compound, space group, functional, plasma frequency [eV]
In3 Sr2 Zn2, "Cmcm, orthorhombic", ML-r2SCAN, 3.36